Within ML-DFT-r2SCAN, BaMg<sub>3</sub>Ga<sub>9</sub>N<sub>3</sub>O<sub>13</sub> in R-3m, rhombohedral (temperature: 300) is found to have a Tr(κ<sub>L</sub>)/3 of the isotopically pure material at 300 K (BTE, r2SCAN functional) of 7 W m⁻¹ K⁻¹.
Ba<sub>2</sub>Hf<sub>7</sub>O<sub>16</sub> in R-3, rhombohedral was studied in ML-r2SCAN, quasi-harmonic to first order, where its mean linear thermal expansion coefficient at 300 K from r2SCAN equals 7 10⁻⁶/K.
amorphous La51Si33Ta16 oxide was studied in ML-r2SCAN with HSE06's shift (remark: a learned potential made the glass; this method failed a lab check), where its predicted E<sub>g</sub> (Tauc) equals 5.5 eV.
Within ML-DFT-r2SCAN, the (210) surface plane of HoAlO<sub>3</sub> in Pm-3m, cubic is found to have a surface energy σ of 1.6 J/m^2.
The (111) surface plane of Yb<sub>3</sub>InO<sub>6</sub> in Ia-3, cubic was studied in ML-DFT-r2SCAN, where its VBM depth below vacuum equals 5.3 eV.
orthorhombic ScAlN<sub>2</sub> (100) [wurtzite (11-20)] covered by MoSi2-type TaNi<sub>2</sub> (110) was studied in ML-r2SCAN+rVV10 (remark: this method failed a lab check), where its interface separation energy equals 2.8 J/m^2.
Within an ML model of a learned potential, a-ScGaON (26.3 at.% Sc, 17.5 at.% Ga, 37.1 at.% O and 19.1 at.% N) is found to have a density ρ of 4.2 g/cc.
Within ML-DFT-r2SCAN, As<sub>2</sub>S<sub>3</sub> in C2/m, monoclinic is found to have an electronic contribution to the dielectric constant from r2SCAN of 12.
Cu<sub>3</sub>CaIrO<sub>6</sub> in R-3, rhombohedral was studied in ML-DFT-r2SCAN, where its predicted energy gap equals 0.0 eV.
Within ML-DFT-r2SCAN, Y<sub>4</sub>Zn<sub>3</sub>O<sub>9</sub> in Pbcn, orthorhombic is found to have an elastic shear modulus of 52 GPa.
Tb<sub>8</sub>NiPd<sub>4</sub>Pt<sub>3</sub> in Fm-3m, cubic was studied in ML-DFT-r2SCAN, where its ω<sub>p</sub> equals 4.8 eV.
Within ML-r2SCAN with HSE06's shift, a-SiMgON (36.3 at.% Si, 3.6 at.% Mg, 28.3 at.% O and 31.9 at.% N) (remark: a learned potential made the glass; this method failed a lab check) is found to have a predicted E<sub>g</sub> (Tauc) of 5.1 eV.
Within ML-r2SCAN with HSE06 band edges, a La-for-Bi substitution (La<sub>Bi</sub>) in Bi<sub>2</sub>O<sub>3</sub> in P2<sub>1</sub>/c, monoclinic (optimal growth conditions for forming the defect) (remark: further charges may be stable) is found to have a formation energy ΔE<sub>f</sub> with the Fermi level at the center of the bandgap of 0.4 eV.
The (0001) surface plane of GeSe<sub>5</sub> in P-3m1, trigonal was studied in ML-r2SCAN+rVV10, where its surface energy σ equals 0.2 J/m^2.
Ba<sub>2</sub>Pd<sub>6</sub>PSb in C2/m, monoclinic was studied in ML-DFT-r2SCAN, where its predicted energy gap equals 0.0 eV.
MgCd(CN<sub>2</sub>)<sub>2</sub> in R-3m, rhombohedral was studied in ML-QSGW, where its predicted energy gap equals 6.1 eV.
CdSe (10-10) with a RhBi overlayer was studied in ML-DFT-r2SCAN, where its interface energy E<sub>int</sub> equals 0.5 J/m^2.
The (101) surface plane of Zn<sub>6</sub>CoRh<sub>3</sub>S<sub>2</sub> in P2<sub>1</sub>/m, monoclinic was studied in ML-DFT-r2SCAN, where its work function equals 4.5 eV.
Within ML-r2SCAN+rVV10, the In-Al-Bi compound In2AlBi2 in C2/m, #12 is found to have an elastic shear modulus of 9 GPa.
trigonal ZrSe<sub>2</sub> (0001) on SnSe (010) [Cmcm] was studied in ML-r2SCAN+rVV10 with HSE06 band edges, where its valence band discontinuity ΔE<sub>v</sub> (positive if higher in ZrSe<sub>2</sub>) equals -0.8 eV.
Within an ML model of a dielectric-dependent hybrid + SOC, the K<sub>0.5</sub>Ag<sub>0.5</sub>Nb<sub>0.5</sub>Sb<sub>0.5</sub>O<sub>3</sub>/KNbO<sub>3</sub> heterojunction on a (001) SrTiO<sub>3</sub> substrate (remark: this method failed a lab check) is found to have a conduction band discontinuity ΔE<sub>c</sub> (positive if higher in KNbO<sub>3</sub>) of -1.3 eV.
MgZrAuIn in I4/mmm, tetragonal was studied in ML-DFT-r2SCAN, where its formation enthalpy equals -0.5 eV/atom.
Within ML-r2SCAN with HSE06 band edges, Si (111) with a TaNi<sub>2</sub>Ga overlayer, with segregated Mo (remark: this method failed a lab check) is found to have an E<sub>c</sub> − E<sub>F</sub> at the interface of 0.5 eV.
Within ML-DFT-r2SCAN, UAm<sub>2</sub>As<sub>4</sub> in Pbam, orthorhombic is found to have a formation enthalpy of -1.1 eV/atom.